Learned estimates of DFT results for real and hypothetical materials.

Calculations on Mg5Sn2 (C2/c, #15) with ML-r2SCAN meta-GGA yield a root mean square (RMS) electron velocity on the Fermi surface of 6.1 ×10⁵ m/s. With ML-r²SCAN+rVV10, we obtain for C13H14N2O6Se (P-1) a ΔE to next CB of 0.1 eV. With ML-r2SCAN meta-GGA, we obtain for TcOsSb4 (P2/m, #10) an elastic constant C66 of 111 GPa. Calculations on La48Sc2Ga14Bi7P (Immm, #71) with ML-r2SCAN meta-GGA yield a R at λ = 550 nm of 57 %. With ML-r2SCAN meta-GGA, we obtain for CoPd5As (P4/mmm) a R at λ = 650 nm of 62 %. With ML-r²SCAN+rVV10, we obtain for KTaO3(100) deposited on BaTiS3(100) [P4mm] a shortest film–substrate distance of 2.1 Å. With ML-r²SCAN+rVV10 shifted to the HSE06 gap, we obtain for Si5O(PO4)6 (R-3, #148) an ideal solar cell efficiency η (thickness L = 0.5 μm, direct absorption) of 0 %. Calculations on Zr4PtSi2 (I4/mcm, #140) with ML-r2SCAN meta-GGA yield a ρ × λ (best axis) of 16 ×10⁻¹⁶ Ω m². Calculations on Sc6As5O (C2/m) with ML-r²SCAN+rVV10 yield an imaginary part of the interband dielectric function at 0.75 eV of 3.3. With ML-r2SCAN meta-GGA, we obtain for BaPd2Sn2 (C2/m) a formation energy per atom including spin-orbit coupling of -0.7 eV atom⁻¹. Calculations on Ta6Zr3Fe (P21/m, #11) with ML-r2SCAN meta-GGA yield a cohesive energy (E_coh) of 6.9 eV atom⁻¹. With ML-r²SCAN+rVV10 with HSE06 band edges, we obtain for a ZnGeAs2(100)/AlAs(110) heterostructure a CBO (ZnGeAs2 − AlAs) of -0.2 eV. With ML-r2SCAN meta-GGA, we obtain for CsLaOs4Si4 (P4/mmm) a localised surface plasmon Q factor (−ε_1/ε_2) for 633 nm light of 0.0. Calculations on BaMgO2 (P4/nmm, #129) with ML-r²SCAN+rVV10 yield a ρ of 5.3 g/cc. With ML-r²SCAN+rVV10, we obtain for LiPb(11-20) deposited on TaAs(001) a shortest film–substrate distance of 2.8 Å. Calculations on Al2V12ZnC8 (I4mm) with ML-r2SCAN meta-GGA yield a ρ_0λ product of 22 ×10⁻¹⁶ Ω m². Calculations on K2ZrSi3S9 (P63/m) with ML-r2SCAN meta-GGA yield an elastic constant C13 of 11 GPa. Calculations on La9Y2Cd14In3Ge28Os7 (P63mc, #186) with ML-r2SCAN meta-GGA yield a ρλ along the worst axis of 107 ×10⁻¹⁶ Ω m². Calculations on Li_Mg in MgHgSi2P4 (I-4, #82) with ML-HSE06 hybrid DFT (remark: further charges may be stable) yield a trap depth E_c − E_t (-/0) of 2.1 eV. Calculations on Nb12IrGa3 (Pmmm, #47) with ML-r2SCAN meta-GGA yield a predicted E_g (with SOC) of 0.0 eV. Calculations on W4SbCl11 (P1, #1) with ML-r²SCAN+U+rVV10 yield a Debye temperature of 138 K. With ML-r2SCAN meta-GGA, we obtain for Zr4MnIr (I422, #97) a d ln μ/d ln V of the magnetic moment μ of 1.6. Calculations on Ni2TiO4 (Fd-3m, #227) with ML-r2SCAN meta-GGA yield a maximum magnetic moment on an individual atom of 1.6 μB. Calculations on Mg5ScB4 (P4/mmm) with ML-r2SCAN meta-GGA yield a bulk modulus under hydrostatic loading of 73 GPa.